{"formula": "ZnWO3F2", "sg": "Amm2, #38", "xc": "ML-PBEsol+U", "remark": "without LO-TO splitting", "highest optical phonon frequency at Γ [cm⁻¹]": 979}